At the ML-DFT (r2SCAN) level, Hf2Nb6InSe13 [I-42m] shows a speed of sound (longitudinal) of 4.06 km s⁻¹.
According to ML-r2SCAN shifted to the HSE06 gap, AlF8Sn2Tl [P2_1/c, No. 14] has a limiting efficiency of a 0.5-micrometre-thick solar cell based on the direct absorption spectrum of 0.0 %.
According to ML-DFT (r2SCAN), Cs2Ge6KMnN6 [P2_1/c, No. 14] has a log-log slope of magnetic moment versus volume of 0.26.
At the ML-r2SCAN+rVV10 level, Sc9SeTe9Y [F-43m, No. 216] shows a 400–700 nm absorption cross section per volume of a sphere in water in the small-particle limit of 14.6 μm²/μm³.